Machine-learning estimates, not calculations

monoclinic HfO2, Be substituting for Hf paired with Be on the Hf site by surrogate HSE06 → energy released by the reaction Be_Hf(-1) + Be_Hf(0) → Be_Hf–Be_Hf(-1) 1.7 eV